Surrogate-model predictions for known or invented materials:

The (01-15) surface of Rb2YSbSe2S2 (R-3m) was studied in ML-DFT (r2SCAN), where its surface energy equals 0.29 J/m².

The (1 1 0) facet of NiZr6Cl15 (No. 229) was studied in ML-DFT (r2SCAN), where its surface energy equals 0.20 J/m².

The (1 2 0) facet of Sc2Ti12Co3SbI11 (No. 38) was studied in ML-r2SCAN+D4, where its surface energy equals 0.21 J/m².

Within ML-r2SCAN+rVV10, the (1 1 1) facet of SmBiO4 (No. 15) is found to have a surface energy of 1.14 J/m².

The (101) surface of AgFe2Al5 (I4/mmm) was studied in ML-DFT (r2SCAN), where its surface energy equals 1.50 J/m².

The (1 1 1) facet of Ra2ZrSnO6 (No. 225) was studied in ML-r2SCAN+U, where its surface energy equals 1.67 J/m².

Within ML-r2SCAN+rVV10, the (1 1 0) facet of Ga2SiS (No. 122) is found to have a surface energy of 0.90 J/m².

The (0 1 0) facet of CaNbS3 (No. 62) was studied in ML-r2SCAN+rVV10, where its surface energy equals 0.70 J/m².